Within ML-r²SCAN+rVV10, Ru5Si3(010) with a CoF2(100) overlayer (remark: this method failed a lab check) is found to have a work per unit area to separate the interface into two free surfaces of 1.39 J m-2.
CuInS2(110) with a NbC(100) overlayer was studied in ML-r²SCAN+rVV10 (remark: this method failed a lab check), where its work per unit area to separate the interface into two free surfaces equals 0.94 J m-2.
Within ML-r²SCAN+rVV10, Dy2O3(110) with a CrO2(100) overlayer (remark: this method failed a lab check) is found to have a work per unit area to separate the interface into two free surfaces of 1.31 J m-2.
Within ML-r²SCAN+rVV10, Ca(100) with a V3Ge(100) overlayer (remark: this method failed a lab check) is found to have a work per unit area to separate the interface into two free surfaces of 1.88 J m-2.
Within ML-r²SCAN+rVV10, LaSn3(110) with a Mo2N(001) overlayer (remark: this method failed a lab check) is found to have a work per unit area to separate the interface into two free surfaces of 2.14 J m-2.
Within ML-r²SCAN+rVV10, Pr(0001) with a MnF2(110) overlayer (remark: this method failed a lab check) is found to have a work per unit area to separate the interface into two free surfaces of 1.85 J m-2.
BaWO4(001) with a ZrSi2(010) overlayer was studied in ML-r²SCAN+rVV10 (remark: this method failed a lab check), where its work per unit area to separate the interface into two free surfaces equals 1.45 J m-2.
tetragonal HfO2(101) with a ZnTe(110) overlayer was studied in ML-r²SCAN+rVV10 (remark: this method failed a lab check), where its work per unit area to separate the interface into two free surfaces equals 0.40 J m-2.